Surrogate-model predictions

Crystal & Space group & Case & Functional & Result \\
\hline
ZrO2 & P21/c & interstitial Fe atom [+1], monoclinic & ML-r2SCAN & rate-limiting migration barrier 2.72 eV \\
3C-SiC & - & F_Si–V_Si complex in charge state 0 & surrogate HSE06 & migration barrier 5.81 eV \\